Ag2Cl9HgRb3 (No. 164) | ML-r²SCAN+rVV10 | interband ε2 (2 eV) 0.658
Rh4Sn4Y3 (No. 71) | ML-r²SCAN | interband ε2 (2 eV) 14.9
LaScSe4Zn2 (No. 10) | ML-r²SCAN+rVV10 | interband ε2 (2 eV) 2.87
CuInSi (No. 129) | ML-r²SCAN | interband ε2 (2 eV) 29.5
CaPd8Sn2 (No. 71) | ML-r²SCAN | interband ε2 (2 eV) 17.7
Ca3CuPd (No. 11) | ML-r²SCAN | interband ε2 (2 eV) 7.9
CaIr3Zn2 (No. 123) | ML-r²SCAN | interband ε2 (2 eV) 14.8
CoLaSn4 (No. 51) | ML-r²SCAN | interband ε2 (2 eV) 26.2
Cu4GaMg (No. 47) | ML-r²SCAN | interband ε2 (2 eV) 9.6
In3Rh4Zr (No. 139) | ML-r²SCAN | interband ε2 (2 eV) 20.5
Al2HfLaNi4 (No. 187) | ML-r²SCAN | interband ε2 (2 eV) 16.1
RhTa5 (No. 65) | ML-r²SCAN | interband ε2 (2 eV) 27.8
BCaLaN (No. 129) | ML-r²SCAN | interband ε2 (2 eV) 4.24
As2CaCu4Sb2Sr (No. 129) | ML-r²SCAN | interband ε2 (2 eV) 6.52
CFe2Ni2Rh4 (No. 139) | ML-r²SCAN | interband ε2 (2 eV) 31.7
AuNb6Nd2Rh (No. 225) | ML-r²SCAN | interband ε2 (2 eV) 27.5
N4OSc5 (No. 71) | ML-r²SCAN | interband ε2 (2 eV) 0.345
Fe2CoMgN (P4/mmm) | ML-r²SCAN | interband ε2 (2 eV) 14.6
Cu12In6Ni10Rh3Y2 (No. 82) | ML-r²SCAN | interband ε2 (2 eV) 18.5
Sc3Bi3PPd2 (Cmme) | ML-r²SCAN | interband ε2 (2 eV) 22.2
MgSb2Y (No. 166) | ML-r²SCAN+rVV10 | interband ε2 (2 eV) 7.9
Ta4Ru5Cu (P4/mmm) | ML-r²SCAN | interband ε2 (2 eV) 27.0
B3MoRh (No. 63) | ML-r²SCAN | interband ε2 (2 eV) 25.6
TbAuGa2 (Cmcm) | ML-r²SCAN | interband ε2 (2 eV) 25.3
Ag9Rh2Y (No. 166) | ML-r²SCAN | interband ε2 (2 eV) 14.3
In8Ni2Sr (No. 12) | ML-r²SCAN | interband ε2 (2 eV) 24.2
Ba3Bi2CdO9 (P-3m1) | ML-r²SCAN | interband ε2 (2 eV) 1.87
Bi4MgSr2Zn (No. 12) | ML-r²SCAN+rVV10 | interband ε2 (2 eV) 9.5
Ag3F6Se (No. 36) | ML-r²SCAN+rVV10 | interband ε2 (2 eV) 0.76
Ba2Ga2Mg2Sr (No. 166) | ML-r²SCAN | interband ε2 (2 eV) 16.9
PtZn2In6 (P-31m) | ML-r²SCAN+rVV10 | interband ε2 (2 eV) 21.8
Hf2IrMn5 (No. 55) | ML-r²SCAN | interband ε2 (2 eV) 22.0